Machine-learning estimates for materials that may not exist (not simulated directly)

Y3SnSb6 (Pmmn) by ML-r2SCAN+rVV10 -> D(EF) 0.310 per eV per atom
LiV3Sb4 (P63/mmc) by ML-r2SCAN meta-GGA -> D(EF) 0.394 per eV per atom